# Estimates from a network trained on simulations for known or invented materials

[ML-r2SCAN meta-GGA] a-Si–B–H (78 at.% Si, 7 at.% B and 15 at.% H, mass density 1.908 g cm⁻³) (remark: a learned potential made the glass): static k value = 13.2